Machine-learning estimates, not calculations

crystal	method	remark	ideal work of separation [J/m²]
C2/m TiO(001) on Pnnm FeAs2(010)	ML-estimated r2SCAN+rVV10	this method failed a lab check: work of separation	1.97
α-GaGeTe(0001)/tetragonal ScVO4(100)	ML-estimated r2SCAN+rVV10	-	0.32
fcc Rh(111)/cubic Tl2PtCl6(111)	ML-estimated r2SCAN+rVV10	this method failed a lab check: work of separation	1.06
spinel ZnCr2O4(110)/perovskite LaRhO3(001)	ML-estimated r2SCAN+rVV10	-	2.89